Estimated by a model fitted to DFT

The Si_La–Sb_La pair in hexagonal lanthanum oxide was studied in ML-HSE06, where its binding energy of the complex (isolated defects minus complex) for (Sb_La–Si_La)• formed from Sb_La× + Si_La• equals 0.48 eV.
Within estimated HSE06, the H_i–S_O pair in romarchite (tin monoxide) is found to have a binding energy of the complex (isolated defects minus complex) for neutral defects of 0.15 eV.
Within ML-estimated HSE06, the Co_i–Sn_Al pair in wurtzite aluminum nitride is found to have a binding energy of the complex (isolated defects minus complex) for (Sn_Al–Co_i)′ formed from Sn_Al′ + Co_i× of 0.99 eV.
Within ML-estimated HSE06, a vacancy of Zr next to interstitial N in monoclinic ZrO2 in P21/c is found to have a binding energy of the complex (isolated defects minus complex) for Fermi level at the conduction band minimum of -0.85 eV.